Surrogate-model predictions

With ML-estimated r2SCAN, we obtain for Re_i diffusion in tetragonal SrTiO3 (I4/mcm) (net charge +5) a migration barrier of 2.87 eV. Calculations on Ar_i diffusion in ZnO (net charge 0) with surrogate HSE06 yield a migration barrier of 0.73 eV. Calculations on As_i diffusion in ZnSe (triply positive) with estimated HSE06 yield a migration barrier of 1.02 eV. Calculations on Sn_i diffusion in GaN (net charge 0) with surrogate r2SCAN yield a migration barrier of 1.45 eV.